At the ML-r2SCAN+rVV10 with HSE06 band edges level, NaYS$_2$(0001) covered by LaRh$_2$(100), fit 2 (remark: this method failed a lab check) shows an n-type Schottky barrier of 0.24 eV.
At the ML-r2SCAN+rVV10 with HSE06 band edges level, Ho$_2$O$_3$(110) covered by NiSi$_2$(110) (remark: this method failed a lab check; 4f levels left out) shows an n-type Schottky barrier of 1.76 eV.
According to ML-r2SCAN+rVV10 with HSE06 band edges, 6H SiC(0001)B covered by Ti$_3$AlC$_2$(0001) (remark: this method failed a lab check) has an n-type Schottky barrier of 0.50 eV.
According to ML-r2SCAN+rVV10 with HSE06 band edges, I4/mmm ZrAl3(001) on Pnma LaInO3(001) (remark: this method failed a lab check) has an n-type Schottky barrier of 0.80 eV.
At the ML-r2SCAN+rVV10 with HSE06 band edges level, Pm-3m TmIn3(100) on P-3m1 Mg3Sb2(10-11), fit 2 (remark: this method failed a lab check; 4f levels left out) shows an n-type Schottky barrier of -0.02 eV.
At the ML-r2SCAN+rVV10 with HSE06 band edges level, hexagonal CdS(0001)A covered by LiGa(110) (remark: this method failed a lab check) shows an n-type Schottky barrier of 0.16 eV.
According to ML-r2SCAN+rVV10 with HSE06 band edges, Pnma Co2Si(001) on Pnma NaMgF3(001) (remark: this method failed a lab check) has an n-type Schottky barrier of 3.33 eV.
At the ML-r2SCAN+rVV10 with HSE06 band edges level, P42/mnm RuO2(110) on P42/mnm RuIn3(100) (remark: this method failed a lab check) shows an n-type Schottky barrier of 0.26 eV.
According to ML-r2SCAN+rVV10 with HSE06 band edges, GdAlO$_3$(110) covered by SiTe$_2$(01$\bar{1}$1) (remark: this method failed a lab check; 4f levels left out) has an n-type Schottky barrier of 3.49 eV.
According to ML-r2SCAN+rVV10 with HSE06 band edges, Pb$_2$O$_3$(10$\bar{1}$) covered by TaN(10$\bar{1}$1) (P$\bar{6}$m2) (remark: this method failed a lab check) has an n-type Schottky barrier of 0.26 eV.
According to ML-r2SCAN+rVV10 with HSE06 band edges, TbNiSb(110) covered by RuAl(100) (remark: this method failed a lab check; 4f levels left out) has an n-type Schottky barrier of 0.23 eV.
At the ML-r2SCAN+rVV10 with HSE06 band edges level, AgAlO$_2$(10$\bar{1}$0) covered by Fe$_2$B(001) (remark: this method failed a lab check) shows an n-type Schottky barrier of 0.93 eV.